Output of a DFT surrogate for real and hypothetical materials

crystal	space group	case	functional	remark	result
AgCuF₃	#139	(100) slab, from the bulk band edges	ML-hybrid DFT (HSE06)	-	ionization potential 7.72 eV
1L GeSe in contact with PdBi₂	-	-	ML-r2SCAN+rVV10	-	unrelaxed W_sep 0.45 J/m2
Li₂Cd₅O₅	#38	(001) slab	ML-DFT (r2SCAN)	-	surface formation energy 0.71 J/m2
Sc₃Cu₂	#127	(001) slab	ML-RPBE	-	E_ads(N) from RPBE -2.91 eV
Au₂PN₃	#36	-	ML-HSE06+D3	-	predicted E_g 0.97 eV
Sr₂ZnF₆	#64	(001) slab, from the bulk band edges	ML-DFT (r2SCAN)	-	ionization potential 7.81 eV
Ag₂PdSn₆	#12	-	ML-DFT (r2SCAN)	-	ω_p 5.06 eV
interface of In₀.₇₅Al₀.₂₅As₀.₁₈₇₅P₀.₈₁₂₅ with AlAs₀.₇₅Sb₀.₂₅ grown on In₀.₅Al₀.₅As(001)	-	-	ML-HSE06 + SOC	this method failed a lab check	E_c(AlAs₀.₇₅Sb₀.₂₅) - E_c(In₀.₇₅Al₀.₂₅As₀.₁₈₇₅P₀.₈₁₂₅) 0.19 eV